Surrogate-model predictions

Formula & Space group & System & Method & Result \\
\hline
monoclinic ordered Hf$_{0.5}$Zr$_{0.5}$O$_2$ & Pc & lutetium–carbon complex (Lu$_\text{Zr}$–C$_\text{O}$), modeled as an ordered alloy & ML-estimated HSE & binding energy (positive if they attract) (between neutral defects) 2.8 eV \\
alpha-quartz silicon dioxide & P3$_2$21 & sodium–fluorine complex (Na$_\text{Si}$–F$_\text{O}$) & ML-HSE & binding energy (positive if they attract) (F_O(+1) + Na_Si(-3) → F_O–Na_Si(-2)) 4.72 eV \\
GaAs (gallium(III) arsenide) & - & chromium–zinc complex (Cr$_\text{i}$–Zn$_\text{Ga}$) & surrogate HSE & binding energy (positive if they attract) (Zn_Ga(-1) + Cr_i(+2) → Zn_Ga–Cr_i(+1)) 0.86 eV \\
zinc-blende InP & F-43m & N on P's site next to Nb on In's site & ML-HSE & binding energy (positive if they attract) (between neutral defects) 0.34 eV \\
CdTe (cadmium telluride) & - & fluorine–arsenic complex (F$_\text{Te}$–As$_\text{Te}$) & surrogate HSE & binding energy (positive if they attract) (As_Te(+1) + F_Te(+1) → As_Te–F_Te(+2)) 0.2 eV \\
c-indium(III) oxide & - & titanium–lithium complex (Ti$_\text{In}$–Li$_\text{In}$) & ML-estimated HSE & binding energy (positive if they attract) (Li_In(-1) + Ti_In(+1) → Li_In–Ti_In(0)) 0.69 eV \\
tetragonal rutile stannic oxide & - & beryllium–niobium complex (Be$_\text{i}$–Nb$_\text{Sn}$) & ML-HSE & binding energy (positive if they attract) (between neutral defects) -0.39 eV \\
α-SnO & P4/nmm & Zn on Sn's site next to interstitial Cl & surrogate HSE & binding energy (positive if they attract) (Zn_Sn(-1) + Cl_i(+1) → Zn_Sn–Cl_i(0)) 0.87 eV \\